Task: estimate the ML-r2SCAN meta-GGA result for orthorhombic Ta3ScN6 (space group Pnma, no. 62).
Answer: bulk modulus 255 GPa

Task: estimate the ML-r2SCAN+rVV10 result for SiZrSrOx glass (Si:Zr:Sr = 51:32:17) (remark: a learned potential made the glass).
Answer: Young's modulus 78 GPa